ML estimates for real and hypothetical materials (not first-principles results)

When an O vacancy in I<sub>2</sub>O<sub>7</sub>Ti (Cmc2<sub>1</sub>) is calculated with ML-r2SCAN with HSE06 band edges (remark: further charges may be stable), the charge-state transition level (+/0) referenced to the VBM is 2.18 eV.
We ran ML-r2SCAN with HSE06 band edges on O on F's site in ZnSnF6 (R-3) (remark: further charges may be stable) and found that its charge-state transition level (+/0) referenced to the VBM is 1.29 eV.
When a La dopant on a Ba site in BaIn<sub>2</sub>O<sub>4</sub> (barium indium oxide) (P2<sub>1</sub>/m) is calculated with ML-hybrid DFT (HSE06) (remark: further charges may be stable), the charge-state transition level (+/0) referenced to the VBM is 3.78 eV.
We ran ML-DD-RSH-CAM on a Sn dopant on a Ga site in ordered NaIn<sub>0.5</sub>Ga<sub>0.5</sub>S<sub>2</sub> (I-4) (remark: further charges may be stable) and found that its charge-state transition level (+/0) referenced to the VBM is 3.22 eV.
We ran ML-hybrid DFT (HSE06) on antisite O on the Al sublattice in Al<sub>4</sub>Cl<sub>4</sub>Mn<sub>4</sub>O<sub>7</sub>Tl<sub>4</sub> (C2) (remark: further charges may be stable) and found that its charge-state transition level (+/0) referenced to the VBM is 0.45 eV.
We ran ML-r2SCAN+rVV10 with HSE06 band edges on a Pd vacancy in K<sub>2</sub>Pd<sub>3</sub>Se<sub>4</sub> (potassium palladium selenide) (Fddd) (remark: further charges may be stable) and found that its charge-state transition level (+/0) referenced to the VBM is 0.32 eV.
We ran ML-r2SCAN+rVV10 with HSE06 band edges on a Zr dopant on a Xe site in F<sub>7</sub>NbXe (P-1) (remark: further charges may be stable) and found that its charge-state transition level (+/0) referenced to the VBM is 3.12 eV.
When Br on O's site in Ca4Al6O13 (I-43m) is calculated with ML-r2SCAN with HSE06 band edges (remark: further charges may be stable), the charge-state transition level (+/0) referenced to the VBM is 5.08 eV.